Properties predicted by machine learning for real and hypothetical materials

tetragonal Sr2AgAu3Ga4 (P-4m2)
functional: ML-r2SCAN
product of resistivity and mean free path: 14.1 ×10⁻¹⁶ Ω m²

tetragonal Sr5P2Ge (I4/mcm)
functional: ML-r2SCAN
product of resistivity and mean free path: 541 ×10⁻¹⁶ Ω m²

orthorhombic Nb14InSn (Cmmm)
functional: ML-r2SCAN
product of resistivity and mean free path: 10.6 ×10⁻¹⁶ Ω m²

cubic FeCuAlGe (F-43m)
functional: ML-r2SCAN
product of resistivity and mean free path: 19.4 ×10⁻¹⁶ Ω m²

tetragonal La2Ni4PdSb3 (P-4m2)
functional: ML-r2SCAN
product of resistivity and mean free path: 19.0 ×10⁻¹⁶ Ω m²

YZr2InPd (P4/mmm)
functional: ML-r2SCAN
product of resistivity and mean free path: 18.7 ×10⁻¹⁶ Ω m²

orthorhombic MnCrIn4Te8 (Cmcm)
functional: ML-r2SCAN+rVV10
product of resistivity and mean free path: 117 ×10⁻¹⁶ Ω m²

orthorhombic Sc3Zr2Si3 (Immm)
functional: ML-r2SCAN
product of resistivity and mean free path: 21.8 ×10⁻¹⁶ Ω m²